Output of a DFT surrogate for real and hypothetical materials (not simulated directly).

cubic AsCa3Cl3 [Pm-3m, #221], germanium-for-arsenic substitution, in the growth environment that most promotes this defect | ML-r2SCAN+rVV10 with HSE06 band edges (remark: further charges may be stable) | formation energy with the Fermi level at midgap: 0.80 eV
hexagonal Ti5Si3(10-10) deposited on cubic RbBr(110) | ML-r2SCAN+rVV10 (remark: this method failed a lab check) | work of separation (WoS): 0.72 J/m²